Surrogate-model predictions

1. crystalline InGaZnO4, with Ga and Zn ordered in rows, nearest-neighbor pair of Ti replacing an In atom and a P_Zn substitution: ML-HSE06 binding energy for P_Zn(+3) + Ti_In(+1) → P_Zn–Ti_In(+4) -0.62 eV
2. wurtzite AlN [P63mc], P_N substitution next to zinc substituting for aluminum: ML-predicted HSE06 binding energy for E_F pinned at the conduction band's bottom 0.23 eV
3. wurtzite ZnO [P63mc], F interstitial as a nearest neighbour of the C-on-O substitution: estimated HSE06 charge-conserving binding energy for C_O(+2) + F_i(-1) → C_O–F_i(+1) 2.44 eV
4. bixbyite Y2O3, 1NN complex of the Ca-on-Y substitution with substitutional Cl on the O site: ML-predicted HSE06 stabilization energy of the pair in Ca_Y(-1) + Cl_O(+1) → Ca_Y–Cl_O(0) 0.74 eV
5. zinc-blende InP, Si on In's site next to interstitial C: ML-HSE06 neutral binding energy 1.23 eV
6. α-quartz SiO2, vacancy of O next to interstitial Cu: surrogate HSE06 binding energy of the complex formed via v_O(0) + Cu_i(0) → v_O–Cu_i(0) 1.78 eV
7. α-Al2O3 [R-3c], nearest-neighbour configuration of the Lu-on-Al substitution and Sc substituting for Al: ML-HSE06 complex binding energy for total charge +2 0.03 eV
8. hexagonal La2O3, Mo on La's site next to a vacancy of La: estimated HSE06 energy lowering upon pairing, Mo_La(-1) + v_La(-3) → Mo_La–v_La(-4) -0.1 eV
9. α-GaN, I substituting for N in the first coordination shell of the Sn-on-Ga substitution: estimated HSE06 binding energy of the complex formed via I_N(0) + Sn_Ga(+1) → I_N–Sn_Ga(+1) 0.06 eV
10. monoclinic Ga2O3, C on O's site next to Mo on Ga's site: ML-HSE06 binding energy of the pair in charge state +5 -1.45 eV
11. Hf0.5Zr0.5O2 in hafnia's polar orthorhombic form, with Hf and Zr in alternate (001) planes, nearest-neighbour pair of the Zr vacancy and an extra Be atom between lattice sites: ML-HSE06 binding energy of the complex formed via v_Zr(-4) + Be_i(+2) → v_Zr–Be_i(-2) 3.79 eV
12. zinc-blende ZnSe [F-43m], Ta substituting for Zn directly beside a single N interstitial: estimated HSE06 binding energy (positive if they attract) (Ta_Zn(+1) + N_i(0) → Ta_Zn–N_i(+1)) 0.47 eV
13. monoclinic ZrO2, Zn occupying one Zr site and substitutional Ta on the Zr site on neighbouring sites: surrogate HSE06 binding energy (positive if they attract) (Ta_Zr(+1) + Zn_Zr(0) → Ta_Zr–Zn_Zr(+1)) 0.21 eV
14. rutile GeO2 [P42/mnm], lanthanum substituting for germanium beside gallium at a germanium site: ML-HSE06 energy released by the reaction Ga_Ge(0) + La_Ge(+1) → Ga_Ge–La_Ge(+1) 1.02 eV
15. diamond, H interstitial directly beside a single Cu interstitial: ML-estimated HSE06 complex binding energy with E_F at the conduction band's bottom 0.46 eV
16. zircon-type HfSiO4, Re at a Hf site paired with Sr in place of one Hf atom: surrogate HSE06 pair binding energy at total charge +3 -0.03 eV
17. bixbyite In2O3 [Ia-3], nearest-neighbor pair of a hydrogen interstitial and interstitial beryllium: ML-HSE06 binding energy for Be_i(+2) + H_i(+1) + 2 e⁻ → Be_i–H_i(+1) -0.23 eV
18. CaF2 [Fm-3m], P_F-Na_i complex: surrogate HSE06 charge-conserving binding energy for P_F(-2) + Na_i(+1) → P_F–Na_i(-1) 1.58 eV
19. zinc-blende ZnTe, Br_Te-Te_i pair: ML-estimated HSE06 binding energy (positive if they attract) (Br_Te(0) + Te_i(0) + e⁻ → Br_Te–Te_i(-1)) 0.64 eV
20. monoclinic HfO2 [P21/c], Ca_Hf-Be_i complex: ML-estimated HSE06 binding energy (positive if they attract) (between neutral defects) 7.71 eV
21. tetragonal SrTiO3, single F interstitial immediately neighbouring the C_O substitutional defect: ML-predicted HSE06 equilibrium binding energy at the conduction band's bottom -0.03 eV
22. diamond cubic Si [Fd-3m], nearest-neighbor pair of Pd at a Si site and Al on the Si site: ML-predicted HSE06 binding energy of the pair in charge state 0 0.91 eV
23. zinc-blende AlAs, Be at an Al site next to Na substituting for Al: ML-HSE06 binding energy evaluated at the conduction band's bottom -0.62 eV
24. bulk 2H-WS2, Re_W-Li_i pair: estimated HSE06 stabilization energy of the pair in Re_W(+1) + Li_i(+1) → Re_W–Li_i(+2) -0.62 eV